ML estimates.

According to an ML model of a dielectric-dependent hybrid + spin-orbit coupling, the Y0.5Bi0.5ScO3/K0.5Na0.5SbO3 heterojunction, (001) orientation, at the in-plane lattice constant of SrTiO3 (remark: this method failed a lab check) has a ΔE_v (Y0.5Bi0.5ScO3 relative to K0.5Na0.5SbO3) of 1.67 eV.

According to an ML model of a dielectric-dependent hybrid + spin-orbit coupling, the PbHfO3/BaTiO3 heterojunction, (001) orientation, at the in-plane lattice constant of KNbO3 (remark: this method failed a lab check) has a ΔE_v (PbHfO3 relative to BaTiO3) of 0.51 eV.

At the ML model of a dielectric-dependent hybrid + spin-orbit coupling level, the Ba0.5Ca0.5ZrO3/La0.5Bi0.5In0.5Y0.5O3 heterojunction, (001) orientation, at the in-plane lattice constant of Ba0.5Pb0.5Zr0.25Sn0.75O3 (remark: this method failed a lab check) shows a ΔE_v (Ba0.5Ca0.5ZrO3 relative to La0.5Bi0.5In0.5Y0.5O3) of -1.18 eV.

According to an ML model of a dielectric-dependent hybrid + spin-orbit coupling, the β-Al0.75In0.5Ga0.75O3/β-AlIn0.25Ga0.75O3 heterojunction, (−201) orientation, at the in-plane lattice constant of β-Ga2O3 (remark: this method failed a lab check) has a ΔE_v (β-Al0.75In0.5Ga0.75O3 relative to β-AlIn0.25Ga0.75O3) of 0.36 eV.

According to an ML model of a dielectric-dependent hybrid + spin-orbit coupling, the SrHf0.5Ti0.5O3/SrHf0.25Ti0.75O3 heterojunction, (001) orientation, at the in-plane lattice constant of LaInO3 (remark: this method failed a lab check) has a ΔE_v (SrHf0.5Ti0.5O3 relative to SrHf0.25Ti0.75O3) of -0.31 eV.

According to an ML model of a dielectric-dependent hybrid + spin-orbit coupling, the Ca0.5Pb0.5SnO3/KTaO3 heterojunction, (001) orientation, at the in-plane lattice constant of PbSnO3 (remark: this method failed a lab check) has a ΔE_v (Ca0.5Pb0.5SnO3 relative to KTaO3) of 0.56 eV.

At the ML model of a dielectric-dependent hybrid + spin-orbit coupling level, YGa0.75Sc0.25O3/LaAl0.75Ga0.25O3 on YGa0.75Sc0.25O3(001) (remark: this method failed a lab check) shows a ΔE_v (YGa0.75Sc0.25O3 relative to LaAl0.75Ga0.25O3) of -0.16 eV.

At the ML model of a dielectric-dependent hybrid + spin-orbit coupling level, the Sr0.5Pb0.5ZrO3/KTaO3 heterojunction, (001) orientation, at the in-plane lattice constant of SrTiO3 (remark: this method failed a lab check) shows a ΔE_v (Sr0.5Pb0.5ZrO3 relative to KTaO3) of 1.27 eV.

According to an ML model of a dielectric-dependent hybrid + spin-orbit coupling, the SrHfO3/BaTiO3 heterojunction, (001) orientation, at the in-plane lattice constant of BaTiO3 (remark: this method failed a lab check) has a ΔE_v (SrHfO3 relative to BaTiO3) of -0.82 eV.

According to an ML model of a dielectric-dependent hybrid + spin-orbit coupling, the KNbO3/NaTa0.5Sb0.5O3 heterojunction, (001) orientation, at the in-plane lattice constant of KTaO3 (remark: this method failed a lab check) has a ΔE_v (KNbO3 relative to NaTa0.5Sb0.5O3) of 0.51 eV.

At the ML model of a dielectric-dependent hybrid + spin-orbit coupling level, the BiScTe3/NaTa0.5Nb0.5O3 heterojunction, (001) orientation, at the in-plane lattice constant of Sr0.5Pb0.5Hf0.5Ti0.5O3 (remark: this method failed a lab check) shows a ΔE_v (BiScTe3 relative to NaTa0.5Nb0.5O3) of 0.65 eV.

At the ML model of a dielectric-dependent hybrid + spin-orbit coupling level, the BaHf0.75Ti0.25O3/PbHfO3 heterojunction, (001) orientation, at the in-plane lattice constant of GdScO3 (remark: this method failed a lab check) shows a ΔE_v (BaHf0.75Ti0.25O3 relative to PbHfO3) of -1.01 eV.